# ML estimates for materials that may not exist (not simulated directly)

TlUBr6 in Cc / ML-r²SCAN+rVV10 / largest spin moment within a sphere: 1.25 μB
Sr₃Sc₃Co₁₀As₁₀ in P4̄2m / ML-r²SCAN / largest spin moment within a sphere: 1.25 μB
CuCdO2 in Cmmm / ML-r²SCAN+U / largest spin moment within a sphere: 0.60 μB
NiVS₄ in P1̄ / ML-r²SCAN+rVV10 / largest spin moment within a sphere: 0.83 μB
CrVSe4 in F-43m / ML-r²SCAN+rVV10 / largest spin moment within a sphere: 2.64 μB
Sc₄Co₂Pd in R3̄m / ML-r²SCAN / largest spin moment within a sphere: 0.88 μB
CoIr5 in C2/m / ML-r²SCAN / largest spin moment within a sphere: 1.96 μB
Mn2Pd5In in Pbam / ML-r²SCAN / largest spin moment within a sphere: 4.25 μB